ML estimates for possibly hypothetical materials.

NiBiSbO6 (space group P42nm) by ML-r2SCAN+U and HSE06 -> electronic permittivity 5.10
Ba4 Bi2 Se1 (space group R3m, No. 160) by ML-r2SCAN -> electronic permittivity by r2SCAN 8.5
Ga1 O2 Rb1 (space group R-3m, No. 166) by ML-HSE06 -> electronic permittivity 3.51
Li1 O6 Te1 V1 (space group P42nm, No. 102) by ML-r2SCAN -> electronic permittivity by r2SCAN 5.84
Ba3 Mg1 N2 O1 (space group P4/mmm, No. 123) by ML-r2SCAN -> electronic permittivity 6.13
RaLa(O2)2 (space group P-1) by ML-HSE06 -> electronic permittivity 3.49
Sc2Zn4Te4Se3 (space group P1) by ML-HSE06 -> electronic permittivity 7.04
RbGaH4 (space group Pnma) by ML-r2SCAN -> electronic permittivity by r2SCAN 2.55